Surrogate-model predictions

Task: estimate the ML-estimated DFT-HSE06 result for a silver–potassium defect pair (Ag_{Ga}–K_{Ga}) in α-GaN.
Answer: association energy (isolated defects minus complex) for neutral defects 1.06 eV

Q: What does estimated DFT-HSE06 give for a carbon–hydrogen defect pair (C_{i}–H_{i}) in rutile (TiO2) (remark: shallow levels aren't counted)?
A: The transition level ε(+3/+1) measured from the VBM is 2.38 eV.

Q: What does ML-estimated DFT-HSE06 give for P on Hf's site next to interstitial C in monoclinic HfO2 (space group P21/c) (remark: shallow levels aren't counted)?
A: The transition level ε(+5/+3) measured from the VBM is 2.11 eV.

Q: What does ML-estimated DFT-HSE06 give for a tin–chromium defect pair (Sn_{C}–Cr_{i}) in 4H-SiC?
A: The association energy (isolated defects minus complex) for Sn_{C}^0 + Cr_{i}^+1 -> (Sn_{C}-Cr_{i})^+1 is 0.45 eV.

Q: What does ML-estimated DFT-HSE06 give for a scandium–manganese defect pair (Sc_{Zr}–Mn_{i}) in m-ZrO2 (remark: shallow levels aren't counted)?
A: The transition level ε(0/-1) measured from the VBM is 3.76 eV.

Q: What does ML-DFT-HSE06 give for a gallium–potassium defect pair (Ga_{Hf}–K_{i}) in monoclinic HfZrO4 (space group #7) (ordered arrangement of the alloy atoms)?
A: The association energy (isolated defects minus complex) for Ga_{Hf}^-1 + K_{i}^+1 -> (Ga_{Hf}-K_{i})^0 is 0.75 eV.

Q: What does ML-estimated DFT-HSE06 give for a zinc–chlorine defect pair (Zn_{Al}–Cl_{i}) in wurtzite AlN (remark: shallow levels aren't counted)?
A: The transition level ε(0/-1) measured from the VBM is 3.81 eV.

Task: estimate the estimated DFT-r2SCAN result for molybdenum interstitial migration in monoclinic Ga2O3 (space group #12) (β-phase, neutral).
Answer: migration barrier 1.02 eV

Q: What does surrogate DFT-HSE06 give for Al on La's site next to Li on La's site in hexagonal La2O3 (space group P-3m1)?
A: The association energy (isolated defects minus complex) for Al_{La}^+1 + Li_{La}^0 -> (Al_{La}-Li_{La})^+1 is 0.59 eV.

Q: What does ML-predicted DFT-HSE06 give for a germanium–copper defect pair (Ge_{C}–Cu_{i}) in cubic diamond (C) (remark: shallow levels aren't counted)?
A: The transition level ε(0/-1) measured from the VBM is 4.21 eV.

Task: estimate the estimated DFT-HSE06 result for a beryllium–titanium defect pair (Be_{Al}–Ti_{Al}) in α-Al2O3 (space group #167) (remark: shallow levels aren't counted).
Answer: transition level ε(+1/0) measured from the VBM 0.69 eV

Task: estimate the ML-DFT-HSE06 result for C on O's site next to interstitial O in bixbyite In2O3 (space group Ia-3).
Answer: association energy (isolated defects minus complex) for neutral defects 3.83 eV